Rough figures, taken from calculations and perturbed at random

approximate HSE06 predicts that titanium in place of one hafnium atom in monoclinic HfO2 (space group P21/c) has a 0/-1 thermodynamic level (from VBM) of 3.56 eV. approximate HSE06 gives the Y_Zr-V_O pair in monoclinic ZrO2 a transition level above valence band (+1/0) of 3.7 eV.